Values estimated by a neural network for materials that may not exist (not simulated directly).

We ran ML-r2SCAN+rVV10 on CaCu6 (P-3m1) and found that its predicted band gap is 0.00 eV.
When CsPa3O2N4 (P-3m1) is calculated with ML-r2SCAN, the static εr is 28.7.
We ran ML-r2SCAN+rVV10 on 1L GaS on a NiTe2 electrode and found that its unrelaxed separation energy per unit area is 0.24 J/m².
We ran ML-r2SCAN on Sr2Pt4AlSi3 (P-4m2) and found that its formation energy from the elements is -1.01 eV atom⁻¹.